# A fitted model's guesses for real and hypothetical materials

a-Ge72Sb15Si13
functional: an ML model of a learned potential
density ρ: 4.89 g/cc

amorphous As49Se12S39
functional: an ML model of a learned potential
density ρ: 3.46 g/cc

a-S81Ga13Si6
functional: an ML model of a learned potential
density ρ: 2.22 g/cc

a-Si0.78Sc0.22O1.05N0.56
functional: an ML model of a learned potential
density ρ: 2.83 g/cc

amorphous As41Sb26Si8Te25
functional: an ML model of a learned potential
density ρ: 5.32 g/cc

amorphous Si57Sc22La21 oxynitride with 27% N
functional: an ML model of a learned potential
density ρ: 3.84 g/cc

a-La0.43Ga0.38Al0.19O0.8N0.47
functional: an ML model of a learned potential
density ρ: 5.14 g/cc

a-Ge63S37
functional: an ML model of a learned potential
density ρ: 3.94 g/cc

a-SiO2-Ta2O5-SrO-Al2O3 (molar ratio 66.3:16:15.4:2.4)
functional: an ML model of a learned potential
density ρ: 4.00 g/cc

a-SiO2-TiO2-MgO (molar ratio 85:8:7)
functional: an ML model of a learned potential
density ρ: 2.24 g/cc

amorphous Se oxynitride with 23% N
functional: an ML model of a learned potential
density ρ: 3.78 g/cc

amorphous Y41Si35Ir24 oxide
functional: an ML model of a learned potential
density ρ: 4.56 g/cc